# Values estimated by a neural network (not first-principles results)

When YNi2Ta2C (No. 166) is calculated with ML-r2SCAN, the predicted E_gap is 0.0 eV.
We ran ML-r2SCAN on Ga2Ca3N2 (R-3m) and found that its predicted E_gap is 0.0 eV.
When Ag2GeS3 (No. 19) is calculated with ML-r2SCAN+rVV10, the predicted E_gap is 1.1 eV.
We ran ML-r2SCAN on TaNbInNi2 (No. 160) and found that its predicted E_gap is 0.0 eV.